These notes report only estimates from a machine-learned model of what the named methods would give, not calculations or measurements. Some random noise has been added.

The pair binding strength (energy by which the neutral pair lies below its separate neutral constituents) obtained with ML-estimated HSE06 for a complex of Ru occupying one Al site and substitutional Zn on the La site at nearest-neighbour separation in LaAlO3 (R-3c) is 0.8 eV.
ML-estimated HSE06 pairwise binding energy for a defect pair in litharge-type SnO with one C atom in place of a host O atom next to one Y atom in place of a host Sn atom (remark: all defects neutral): about 0.2 eV.
With ML-estimated r2SCAN, the interfacial segregation energy (energy at the preferred interface site, taking the semiconductor interior as zero) for the C_Si substitutional defect located at the Si(111)/Al boundary (remark: an idealized interface) is -0.5 eV.
System: a substitutional P atom where Cr meets Ge(111) (remark: an idealized interface); functional: ML-estimated r2SCAN; segregation energy per atom (most stable interface position minus a position inside the semiconductor): -1.7 eV.
Applied to the Al_Si substitutional defect next to an interstitial Nb atom in SiGe, ordered as zinc blende (the real alloy is random), ML-estimated HSE06 gives the pair stabilization energy (energy saved by combining two neutral defects into a neutral complex) as 1.7 eV.
The predicted interface segregation energy for the Te-on-Si substitution at the interface of Si(110) with an overlayer of CoSi2 (remark: an idealized interface), using ML-estimated r2SCAN, is about -1.7 eV.
